At the ML-DFT (r2SCAN) level, the (22-1) surface of calcium platinum germanide (Ca2Pt2Ge) (C2/c, monoclinic) shows an adsorption energy E_ads of O at the r2SCAN level of -1.41 eV.